A fitted model's guesses:

When Ta2V3Zn9Co12W in C2/m is calculated with ML-r2SCAN, quasi-harmonic to first order, the mean linear thermal expansion at 300 K by r2SCAN is 10.4 10⁻⁶/K.
When HfO4C in P21/c is calculated with ML-r²SCAN, the mean linear thermal expansion at 300 K is 5.4 ppm/K.
We ran ML-r2SCAN, quasi-harmonic to first order on W4Sr7O19 in C2/m and found that its mean linear thermal expansion at 300 K by r2SCAN is 12.3 10⁻⁶/K.
We ran ML-r²SCAN on In3Sc2Ca3O6 in P-1 and found that its mean linear thermal expansion at 300 K is 12.6 ppm/K.
When BeZnS2 in Cm is calculated with ML-r²SCAN, the mean linear thermal expansion at 300 K is 7.4 ppm/K.
We ran ML-r2SCAN, quasi-harmonic to first order on Be2Co2Zr in C2/m and found that its mean linear thermal expansion at 300 K by r2SCAN is 8.9 10⁻⁶/K.
We ran ML-r²SCAN on Al7AsS16 in Pmm2 and found that its mean linear thermal expansion at 300 K is 10.4 ppm/K.
When Al2FePa in Cmcm is calculated with ML-r2SCAN, quasi-harmonic to first order, the mean linear thermal expansion at 300 K by r2SCAN is 9.4 10⁻⁶/K.
We ran ML-r²SCAN on Al8Si in I4/mmm and found that its mean linear thermal expansion at 300 K is 18.6 ppm/K.
We ran ML-r2SCAN+rVV10, quasi-harmonic to first order on indium sulfide bromide in Pmmn and found that its mean linear thermal expansion at 300 K by r2SCAN is 17.6 10⁻⁶/K.
We ran ML-r2SCAN+rVV10, quasi-harmonic to first order on Ca8SbP7 in Im-3m and found that its mean linear thermal expansion at 300 K by r2SCAN is 14.1 10⁻⁶/K.
We ran ML-r2SCAN, quasi-harmonic to first order on CoBaO2 in Cmmm and found that its mean linear thermal expansion at 300 K by r2SCAN is 13.8 10⁻⁶/K.
We ran ML-r2SCAN, quasi-harmonic to first order on Hf10Fe4Ni6B5Ir20 in P-4m2 and found that its mean linear thermal expansion at 300 K by r2SCAN is 7.1 10⁻⁶/K.
When Pt2Ga4AlZr16 in R-3m is calculated with ML-r2SCAN, quasi-harmonic to first order, the mean linear thermal expansion at 300 K by r2SCAN is 8.4 10⁻⁶/K.
We ran ML-r2SCAN, quasi-harmonic to first order on chalcopyrite CaGeN2 and found that its mean linear thermal expansion at 300 K by r2SCAN is 6.8 10⁻⁶/K.
We ran ML-r2SCAN, quasi-harmonic to first order on ZnNi3Ba4 in Pmm2 and found that its mean linear thermal expansion at 300 K by r2SCAN is 17.8 10⁻⁶/K.
We ran ML-r²SCAN on Ga5Ge3 in P-1 and found that its mean linear thermal expansion at 300 K is 13.7 ppm/K.
When TlNbHf2 in P4/mmm is calculated with ML-r2SCAN, quasi-harmonic to first order, the mean linear thermal expansion at 300 K by r2SCAN is 8.4 10⁻⁶/K.
We ran ML-r²SCAN on TmZn7In7Te7P12 in R3m and found that its mean linear thermal expansion at 300 K is 7.3 ppm/K.
When TiSnO4 in P2/c is calculated with ML-r2SCAN, quasi-harmonic to first order, the mean linear thermal expansion at 300 K by r2SCAN is 5.1 10⁻⁶/K.
When Sn3Cu4Al6Sc2GeTe8 in I-4m2 is calculated with ML-r2SCAN+rVV10, the mean linear thermal expansion at 300 K is 7.0 ppm/K.
When Pt2Ac in Immm is calculated with ML-r2SCAN, quasi-harmonic to first order, the mean linear thermal expansion at 300 K by r2SCAN is 9.7 10⁻⁶/K.
We ran ML-r2SCAN+rVV10 on RuOF2 in P21 and found that its mean linear thermal expansion at 300 K is 11.3 ppm/K.
When TiPd2O6 in P42/mnm is calculated with ML-r2SCAN, quasi-harmonic to first order, the mean linear thermal expansion at 300 K by r2SCAN is 4.5 10⁻⁶/K.